In place of calculations or measurements, all entries below give a machine-learned model's estimate of what the named method would yield. Some random noise has been added.

The work of adhesion (energy per area to part the interface into relaxed surfaces, leaving the impurity where the energy is lower) that ML-r2SCAN assigns to Al (001) bonded to Ti-terminated aluminium diboride-type TiB₂ (0001) with B at an areal density of 5.3 nm^-2 in between (remark: not checked against measurements) is about 3.74 J m-2.
ML-r2SCAN puts the dopant segregation energy (positive if the dopant prefers the semiconductor interior to every interface site) for F at an interstitial site placed at the La₂O₃-on-Ge (001) interface (remark: an idealized interface; a learned potential made the glass) at -2.30 eV.
ML-HSE06 pair binding energy for neutral defects (positive if bound) for the V_{S}-Sb_{Zn} associate in cubic zinc sulfide: 3.26 eV.
The short answer is that the ML-HSE06 pairing energy (neutral defects, isolated defects minus complex) for Ni on Ga's site next to interstitial vanadium in zinc-blende GaP (F-43m) is 2.2 eV.
The ML-HSE06 result for the pair binding energy (neutral defects, positive if bound) of a vacancy of O next to Al on Hf's site in HfZrO4 (Pc, an ordered alloy) is 3.9 eV.
For a system consisting of an interface holding Mg impurities at 7.7e14 cm⁻² between Ag (111) and Mo-terminated A15-type Mo₃Si (001) (remark: not checked against measurements), the ML-r2SCAN relaxed film-substrate work of separation is about 1.8 J m-2.
We consider the Al (001)/molybdenum disilicide-type MoSi₂ (001) boundary decorated with F impurities at 2.2e14 cm⁻² (remark: this method has passed no lab check, and failed one on pairs that react), for which the ML-r2SCAN+rVV10 interfacial work of separation is 1.9 J m-2.
According to ML-HSE06, the association energy (energy released on pairing) for neutral defects for H at an interstitial site paired with Te replacing O in α-SnO (P4/nmm, #129) equals about -0.02 eV.
For a vacancy whose nearest neighbours include two Sb and two Ge in diamond cubic Si (Fd-3m), the ML-HSE06 total binding energy (fully separated minus clustered, neutral charge states throughout) is about 4.3 eV.
The table lists the ML-r2SCAN+rVV10 work of separation (relaxed, with the impurity staying on whichever surface gives the lower energy) for lithium niobate-type LiNbO₃ (112̄0) coated with Rh (111), with an amount of O equivalent to 0.68 ML at the boundary (remark: this method failed a lab check: a work of adhesion's change between two substrates) as 0.4 J m-2.
ML-r2SCAN relaxed interfacial work of separation for Au (111)/Ti-terminated 211 MAX-type Ti₂SC (0001) with N at a dose of 6.5e14 cm^-2 between film and substrate (remark: not checked against measurements): 0.89 J m-2.
For the Rh (111)/O-terminated delafossite-type PtCoO₂ (0001) stack with Ti at a coverage of 0.86 ML between the layers (remark: not checked against measurements), the relaxed work of separation (impurity left on the energetically preferred surface) at the ML-r2SCAN level of theory is about 5.8 J m-2.
